Learned estimates of DFT results for materials that may not exist (not simulated directly):

Task: estimate the ML-r2SCAN meta-GGA result for amorphous Al19.1Sr17.8Si5.5O57.5 (remark: a learned potential made the glass).
Answer: energy of formation per atom -3.18 eV atom⁻¹

Task: estimate the ML-r2SCAN meta-GGA result for Ni2Si/AlGaN2(000-1).
Answer: specific interface energy γi 2.22 J/m^2

Task: estimate the ML-r2SCAN+rVV10 with HSE06 band edges result for W replacing Nb in cubic NbCu3O4 in #215 (remark: further charges may be stable).
Answer: (1+/0) level relative to the valence band maximum 1.63 eV

Task: estimate the ML-r2SCAN+rVV10 result for the (001) surface of monoclinic Hf3VGe6Pt2O32 in #12.
Answer: ionization energy 7.57 eV

Q: What does ML-r2SCAN meta-GGA give for rhombohedral ZnMgSi2O6 in #146?
A: The K0 is 208 GPa.

Task: estimate the ML-r2SCAN with HSE06 band edges result for Zr3In/Ge(110) (remark: this method failed a lab check).
Answer: n-type SBH 0.51 eV

Task: estimate the ML-r2SCAN meta-GGA result for the crystalline La3WN4/a-Al2O3 interface (remark: a learned potential made the glass; this method failed a lab check).
Answer: eWF 3.37 eV

Task: estimate the ML-r2SCAN meta-GGA result for hexagonal PdMn3Nb2 in #194.
Answer: shear elastic modulus 86 GPa

Task: estimate the ML model of a learned potential result for amorphous Mg20Ta12.1Si3.5Sr3.5O60.9.
Answer: density 5.17 g/cc

Task: estimate the ML-r2SCAN+D3 result for amorphous GeSeS (atomic ratio Ge:Se:S = 24:68:8) (remark: a learned potential made the glass).
Answer: predicted bandgap without tail states 1.83 eV

Task: estimate the ML-r2SCAN, quasi-harmonic to first order result for cubic Zn2Lu3O in #213.
Answer: direction-averaged linear expansion coefficient αL(300 K) computed with the r2SCAN functional 12.7 ×10⁻⁶ K⁻¹

Q: What does ML-r2SCAN+rVV10 give for the (021) surface of monoclinic GaB15As8P8 in #5?
A: The surface energy σ is 1.88 J/m^2.

Task: estimate the ML-r2SCANh result for LaN3At6 in C2/c (remark: without LO-TO splitting).
Answer: top zone-centre optical mode 1486 1/cm

Q: What does ML-r2SCAN meta-GGA give for tetragonal IrLaCaSi2 in #119?
A: The predicted band-gap energy is 0.00 eV.

Q: What does ML-GGA-PBEsol give for the (10-10) surface of hexagonal Zn2Rh3Ca in #191?
A: The electron work function is 3.16 eV.

Task: estimate the ML-r2SCAN+rVV10 with HSE06 band edges result for Au on Zn's site in CuZnGaSe3 in C222 (remark: further charges may be stable).
Answer: acceptor ionization energy (0/1-) 0.42 eV

Task: estimate the ML-r2SCAN meta-GGA result for amorphous 61.3In<sub>2</sub>O<sub>3</sub>–21ZrO<sub>2</sub>–17.7HfO<sub>2</sub> (mol%) (remark: a learned potential made the glass).
Answer: low-frequency dielectric constant 17.9

Q: What does ML-HSE06 hybrid DFT give for rhombohedral LuScB2O6 in #148?
A: The heat of formation is -3.22 eV atom⁻¹.

Task: estimate the ML-r2SCAN+rVV10 result for Pd(100)/1L-ZrS2.
Answer: work per unit area to rigidly separate the interface 1.79 J/m^2

Q: What does ML-r2SCAN+rVV10 give for a neutral vacant Se site in tetragonal Si2Ag4Hg3Te5Se8 in #82 (at the Se-rich extreme)?
A: The formation energy E_f is 1.24 eV.

Q: What does ML-r2SCAN meta-GGA give for a dilute Ag solute in cubic Ca in #229?
A: The solution energy relative to the elemental solute is 0.12 eV.

Q: What does ML-HSE06 with spin–orbit coupling give for GaAs0.3125Sb0.6875/In0.125Al0.875As on GaAs(001) (remark: this method failed a lab check)?
A: The conduction band step from GaAs0.3125Sb0.6875 to In0.125Al0.875As is -0.07 eV.

Task: estimate the ML-r2SCAN meta-GGA result for orthorhombic Mo3NbC3N in #25.
Answer: K0 354 GPa

Q: What does ML-r2SCAN with HSE06 band edges give for YAu/Si(100), with segregated Mg (remark: this method failed a lab check)?
A: The n-type SBH is 0.18 eV.

Q: What does ML-r2SCAN+rVV10 give for hexagonal Rh2NiSb3 in #187?
A: The K0 is 152 GPa.

Task: estimate the ML-HSE06 hybrid DFT result for monoclinic Pt2Sr5Si7 in #12.
Answer: predicted band-gap energy 0.00 eV

Q: What does ML-r2SCAN meta-GGA give for orthorhombic SrSi6N8 in #44 (remark: without LO-TO splitting)?
A: The top zone-centre optical mode is 1115 1/cm.

Q: What does ML-HSE06 with spin–orbit coupling give for In0.8125Al0.1875As0.625Sb0.375/GaSb on GaSb(110) (remark: this method failed a lab check)?
A: The valence band step from GaSb to In0.8125Al0.1875As0.625Sb0.375 is -0.33 eV.

Q: What does ML-r2SCAN+rVV10 give for amorphous Ta17.1Hf8.2Si5.2O69.5 (remark: a learned potential made the glass)?
A: The Young's modulus of elasticity is 94 GPa.

Task: estimate the ML-r2SCAN meta-GGA result for monoclinic KCs3Sb2O5 in #8.
Answer: εs 8.6

Q: What does ML-r2SCAN+rVV10 with HSE06 band edges give for an orthorhombic Pd3Te2(010)/trigonal Cs2PtC2(10-10) stack (remark: this method failed a lab check)?
A: The n-type SBH is 1.46 eV.

Task: estimate the ML-HSE06 on a learned potential's paths result for interstitial Li diffusion in orthorhombic LiBr·H2Ge in #63 (ion charge: 1, path: the easiest).
Answer: E_mig 0.25 eV